At the ML-r²SCAN+rVV10 level, a film of Pt3Sn(111) on Ni2Si(100) (Co2Si type) (remark: this method failed a lab check) shows a work of separation of 3.21 J/m².

According to ML-r2SCAN, the (110) face of triclinic BaCaNiWO6 (P-1, No. 2) has an ionization potential of 4.84 eV.